crystal  space group  case  method  remark  result
hexagonal MgWAs₂ (magnesium tungsten arsenide)  No. 194  -  ML-r2SCAN, quasi-harmonic to first order  -  mean linear thermal expansion coefficient at room temperature from r2SCAN 9.0 10⁻⁶/K
Al₀.₁₈₇₅Ga₀.₈₁₂₅As₀.₇₅P₀.₂₅–InGaP (43.75% In) heterointerface on In₀.₆₈₇₅Al₀.₃₁₂₅P(001)  -  -  ML-HSE06 + spin-orbit coupling  this method failed a lab check  conduction band offset of the second layer with respect to the first layer 0.00 eV
monoclinic NaAg(NO₃)₂  No. 15  -  ML-G0W0 with spin-orbit coupling  -  estimated E_gap 5.71 eV
H solute in Mo at 650 K  -  -  ML-r2SCAN meta-GGA  -  free energy change per solute atom on segregation from the bulk to grain boundaries -0.84 eV
cubic ScPtAl₄ intermetallic  No. 225  -  ML-r2SCAN meta-GGA  -  bulk modulus 115 GPa
amorphous Zr₀.₇₁La₀.₁₅Hf₀.₁₄O₁.₉₃  -  -  ML-r2SCAN+rVV10  a learned potential made the glass  formation energy relative to the pure elements -3.70 eV atom⁻¹
rhombohedral CaHfGe₂S₆  No. 146  neutral Ca-site vacancy, under calcium-rich conditions  ML-r2SCAN+rVV10  -  E_form 6.89 eV
amorphous Y₀.₆Te₀.₄O₁.₇  -  -  ML-r2SCAN+rVV10  a learned potential made the glass  formation energy relative to the pure elements -2.72 eV atom⁻¹
hexagonal BaAg₂Au₃ intermetallic  No. 191  -  ML-r2SCAN meta-GGA  -  bulk modulus 81 GPa
bilayer VP2  -  -  ML-r2SCAN+rVV10  this method failed a lab check  W_sep 0.453 J/m²
amorphous lanthanum yttrium strontium oxynitride (Y/(La+Y+Sr) = 0.39, Sr/(La+Y+Sr) = 0.07, N/(N+O) = 0.2)  -  -  ML-r2SCAN meta-GGA  a learned potential made the glass  static relative permittivity 23.7
tetragonal Al₂AsS₄  No. 126  -  ML-r2SCAN meta-GGA  -  average lattice thermal conductivity κL at room temperature without isotope scattering (Boltzmann transport equation, r2SCAN) 4.9 W/(m K)
monoclinic CdZn₄Si₅N₁₀  No. 5  -  ML-r2SCANh  -  electronic dielectric constant 4.73
rhombohedral Ga₂Si₄SnTe₄S₅  No. 160  -  ML-r2SCAN+rVV10  -  conduction-band effective mass 0.43 m_e
hexagonal LuPtAl intermetallic  No. 189  (120) surface plane  ML-r2SCAN meta-GGA  -  work function φ 3.76 eV
tetragonal CuMgAgF₆ (copper magnesium silver fluoride)  No. 102  at 300 kelvin  ML-r2SCAN meta-GGA  -  lattice thermal conductivity κ_pure of isotopically pure material 3.15 W/(m K)
tetragonal SrMg₄Y₂ intermetallic  No. 136  -  ML-r2SCAN meta-GGA  -  bulk modulus 34.0 GPa
La4SeO2  R-3m  -  ML-r2SCAN meta-GGA  -  formation energy -2.28 eV atom⁻¹
trigonal ZnB₃N₃Te  No. 147  interstitial F  an ML model of the study of a defect (r2SCAN+rVV10, against HSE06's band edges)  further charges may be stable  defect formation energy for a midgap Fermi level, minimized over the allowed atomic chemical potentials 1.64 eV
MgTi8Zn3Co12  P4/nmm  -  ML-r2SCAN meta-GGA  -  ωp 2.92 eV
orthorhombic Hf₄Mg₆Al₁₃Cr₂ intermetallic  No. 69  -  ML-r2SCAN meta-GGA  -  shear modulus G 57 GPa
amorphous As70Ti12La11Sr7 oxide  -  -  ML-r2SCAN meta-GGA  a learned potential made the glass  estimated energy gap including band tails 3.20 eV
Er2Mg8In3Bi2Te7Br12  P3m1  -  ML-r2SCAN meta-GGA  -  ωp 1.46 eV
tetragonal KPrS₄ (potassium praseodymium sulfide)  No. 125  -  ML-r2SCAN+rVV10  without LO-TO splitting  top zone-centre optical mode 481 cm⁻¹